* Ni(OH)2 (2L): ML-r²SCAN+rVV10 (remark: this method failed a lab check) interfacial work of separation 0.643 J/m2
* AgTe (2L): ML-r²SCAN+rVV10 (remark: this method failed a lab check) interfacial work of separation 0.366 J/m2
* BiSe2 (2L): ML-r²SCAN+rVV10 (remark: this method failed a lab check) interfacial work of separation 0.338 J/m2
* bilayer CuC2NH2Br: ML-r²SCAN+rVV10 (remark: this method failed a lab check) interfacial work of separation 0.269 J/m2